Properties predicted by machine learning for real and hypothetical materials (not simulated directly):

We ran ML-r²SCAN on a single zirconium impurity atom in fcc Zn and found that its heat of solution ΔH$_{sol}$ from the pure element is -0.58 eV.
When orthorhombic Rb$_{2}$SnO$_{3}$ (#62) is calculated with ML-r²SCAN, the static dielectric constant ε$_{0}$ is 8.8.
We ran ML-r2SCAN+D3 on a-Ga$_{13}$Ge$_{11}$As$_{29}$S$_{47}$ (at.%) (remark: a learned potential made the glass) and found that its formation energy is -0.26 eV/atom.
When Y2Ta3O8S2 (Pnnm) is calculated with ML-r²SCAN, the ion-clamped dielectric constant is 5.74.
We ran ML-r²SCAN on rhombohedral Sm$_{2}$S$_{3}$ (#167) and found that its r2SCAN-BTE orientationally averaged lattice thermal conductivity at room temperature in the isotopically pure limit is 4.4 W m⁻¹ K⁻¹.
When PaZn2Si2 (I4/mmm) is calculated with ML-GGA-PBEsol, the bulk modulus K is 118 GPa.
When a triiron silicide/InGaAs$_{2}$ (001) Schottky contact is calculated with ML-r2SCAN with HSE06 band edges (remark: this method failed a lab check), the electron Schottky barrier is -0.07 eV.
When Y3NiGa3Ge2 (P-62m) is calculated with ML-r²SCAN, the elastic shear modulus is 48.6 GPa.
When a (10$\bar{1}$1) slab of rhombohedral Hf$_{2}$VW$_{3}$ (#166) is calculated with ML-r²SCAN, the specific surface energy is 3.19 J/m2.
We ran ML-r2SCAN+rVV10 on a-Si$_{12}$Se$_{33}$S$_{55}$ (at.%) (remark: a learned potential made the glass) and found that its material density is 2.70 g/cm3.
We ran ML-r²SCAN on monoclinic NbIr$_{3}$PdSb (#12) and found that its elastic shear modulus is 86 GPa.
When a neutral Pa vacancy in Tl3PaSn2S6 (C2/m) (Pa-rich) is calculated with ML-r2SCAN+rVV10, the formation energy E$_{f}$ is 7.52 eV.
We ran ML-r2SCAN+rVV10 with HSE06 band edges on cubic scandium antimonide (100)/cubic scandium nitride (100) (remark: this method failed a lab check) and found that its electron Schottky barrier is 0.06 eV.
When a-(Al$_{2}$O$_{3}$)$_{0.381}$(Sc$_{2}$O$_{3}$)$_{0.206}$(SiO$_{2}$)$_{0.413}$ is calculated with an ML model of a learned potential, the mass density ρ$_{m}$ is 2.93 g/cm3.
We ran ML-r2SCAN+rVV10 with HSE06 band edges on platinum (001)/barium tungstate (101) and found that its electron Schottky barrier is 3.26 eV.
We ran ML-r²SCAN on a-Zr$_{41}$Ni$_{33}$N$_{26}$ (at.%) (remark: a learned potential made the glass; the modulus is about 15% above a fully relaxed glass's) and found that its tensile modulus is 141 GPa.